# Machine-learning estimates for known or invented materials (not simulated directly)

We ran ML-r2SCAN+rVV10 with HSE06 band edges on monoclinic HfS3(001) on top of cubic GeTe(110), fit 2 and found that its valence offset (film less substrate) is -1.9 eV. We ran ML-r2SCAN+rVV10 with HSE06 band edges on orthorhombic Ca2Ge(100) on top of orthorhombic AlInN2(100) [wurtzite (11-20)] and found that its valence offset (film less substrate) is 1.7 eV. When cubic CdTe(110) on top of hexagonal K3Bi(0001) is calculated with ML-r2SCAN+rVV10 with HSE06 band edges, the valence offset (film less substrate) is -1.2 eV. When tetragonal AlInP2(100) [zincblende (110)] on top of cubic TiPtGe(110) is calculated with ML-r2SCAN+rVV10 with HSE06 band edges, the valence offset (film less substrate) is -0.8 eV. We ran ML-r2SCAN+rVV10 with HSE06 band edges on hexagonal InN(10-10) on top of cubic AlP(111)B, fit 2 and found that its valence offset (film less substrate) is -0.3 eV. When Fddd Sc2S3(001) on R-3 Ba2BiSbO6(10-11) is calculated with ML-r2SCAN+rVV10 with HSE06 band edges, the valence offset (film less substrate) is 0.1 eV. We ran ML-r2SCAN+rVV10 with HSE06 band edges on P-42m AgIn5Se8(001) on Fm-3m PbS(100) and found that its valence offset (film less substrate) is -1.3 eV. We ran ML-r2SCAN+rVV10 with HSE06 band edges on scheelite-type ZrGeO4(103) on top of trigonal SrZn2P2(0001) and found that its valence offset (film less substrate) is -3.0 eV.